# Approximate values from a learned model for materials that may not exist (not first-principles results)

C2/m NbTe2(10-1) on R-3m RbLaSe2(10-14)
functional: ML-r2SCAN+rVV10
remark: this method failed a lab check
work of separation: 0.3 J/m²

tetragonal SrHBr (001)/orthorhombic LaBO3 (101) interface
functional: ML-r2SCAN+rVV10
remark: this method failed a lab check
work of separation: 0.4 J/m²